Wherever a method is named below, the value is a machine-learned estimate of what it would give, not a calculation or measurement. Some random noise has been added.

For the Ru–Sr complex (Ru(Si)–Sr(Si)) in Si, we find the ML-estimated HSE06 E_b (positive = bound) for neutral pair from neutral constituents to be 2.02 eV.
The ML-estimated HSE06 number for the binding energy Eb for neutral defects (positive = bound) of Fe on Ge's site next to Re on Ge's site in zinc-blende SiGe (F-43m, an ordered alloy) is 0.4 eV.
Modelling the Ba–H complex (Ba_Ge–H_i) in α-Ge with ML-estimated HSE06, one finds that the binding energy of the complex for neutral defects (energy cost of separating the pair) is 2.38 eV.
In the ML-estimated HSE06 description of C on Si's site next to Cd on Ge's site in zinc-blende SiGe (F-43m, an ordered alloy), the binding energy of the complex (isolated defects minus complex) for neutral pair from neutral constituents is about 0.8 eV.
